These calculated values have been blurred a little, so none is exact.

The approximate r2SCAN+rVV10 with HSE06 band edges prediction for the VBO (MgMoN2 − BN) of MgMoN2(0001) on a hexagonal boron nitride (0001) substrate is about 4.9 eV.
The approximate HSE06 data give the pair binding energy (neutral defects, energy released on pairing) for Sn on Si's site next to a vacancy of O in alpha-quartz SiO2 (P3221) as about 2.06 eV.
With approximate PBE0, the pair binding energy (Ga_{Hf}^- + Vac_{O}^0 -> (Ga_{Hf}-Vac_{O})^-, energy released on pairing) for the vacancy–Ga complex (Vac_{O}–Ga_{Hf}) in monoclinic hafnium zirconate (Pc, alloy with ordered site occupancy) is about 1.4 eV.
With approximate r²SCAN, the interfacial segregation energy relative to bulk In0.5Ga0.5As for substitutional Sb on the As site at the In0.5Al0.5As/In0.5Ga0.5As(001) interface (1.44 x 10^14 cm^-2) is 0.02 eV.
Here the pair binding energy (neutral defects, energy released on pairing) for the F–Cd complex (F_{i}–Cd_{Ga}) in wurtzite gallium mononitride (remark: Cd_Ga–F_i can rearrange into a lower defect; F_i can rearrange into a lower defect) is given by approximate HSE06 as 1.2 eV.
This section concerns substitutional P on Si site 1 of plane 4, with 4 Si nearest neighbors, in sample 3 of an amorphous Ti0.33Si0.67 contact to Si, whose electron barrier height shift in approximate r2SCAN (Ansatz, on VASP's structure, k points: 4) is about -1.0 eV.
As for the In–Ca complex (In_{Ga}–Ca_{Ga}) in monoclinic gallium sesquioxide, the pair binding energy (Ca_{Ga}^+ + In_{Ga}^0 -> (Ca_{Ga}-In_{Ga})^+, energy released on pairing) with approximate HSE06 comes out at about 0.1 eV.
